| formula | symmetry | method | result |
|---|---|---|---|
| cubic Co4CuMo | F-43m, No. 216 | ML-r2SCAN | imaginary part of the dielectric constant due to interband transitions at 5 eV 8.1 |
| orthorhombic Be2CdTe3 | Cmc21, No. 36 | ML-r2SCAN | stiffness matrix element C33 103 GPa |
| InxGa1−xP (x = 0.75)/InP heterostructure on a (001) GaP substrate | - | ML-HSE06+SOC | estimated band gap Eg of In0.75Ga0.25P 1.5 eV |
| cubic BeSe4Zn3 | P-43m, No. 215 | ML-r2SCAN | vibrational Helmholtz free energy at 600 K -145 meV per atom |
| InTiSbO6 | P1 | ML-r2SCAN | zero-point vibrational energy (ZPVE) 72 meV per atom |
| hexagonal HfNd3Sb5 | P63/mcm, No. 193 | ML-r²SCAN+rVV10 | vibrational Helmholtz free energy at 200 K -15 meV per atom |
| tetragonal Fe2InRh | I-4m2, No. 119 | ML-r2SCAN | imaginary part of the dielectric constant at a wavelength of 633 nm 20 |
| orthorhombic In9Pd4Sr9Zn2 | Cmcm, No. 63 | ML-r2SCAN | bulk modulus B 40 GPa |
| Al0.9375Ga0.0625Sb/In0.375Al0.625As0.5Sb0.5 on GaSb(110) | - | ML-HSE06+SOC | estimated band gap Eg of Al0.9375Ga0.0625Sb 1.4 eV |
| Th6Ga17Fe4Ag9Pt18 | Cm | ML-r2SCAN | imaginary part of the dielectric constant due to interband transitions at 2 eV 20 |
| cubic CuInMgRh | F-43m, No. 216 | ML-r2SCAN | real relative permittivity (n² − k²) at 633 nm -5 |
| hexagonal Na3SSe2 | P-62m, No. 189 | ML-r²SCAN+rVV10 and r²SCAN | Fröhlich coupling constant α for electrons 1.5 |
| tetragonal AgBaGaGe2 | I-4m2, No. 119 | ML-r2SCAN | r.m.s. Fermi speed 6.2 ×10⁵ m/s |
| monoclinic Ni2O14P4Sn | C2/c, No. 15 | ML-r²SCAN+U | vibrational Helmholtz free energy at 1000 K -143 meV per atom |
| hexagonal GeHf4N2Po | P-6m2, No. 187 | ML-r2SCAN | bulk modulus B 157 GPa |
| hexagonal P2PdSn3Ta6Ti9 | P-62m, No. 189 | ML-r2SCAN | stiffness matrix element C33 247 GPa |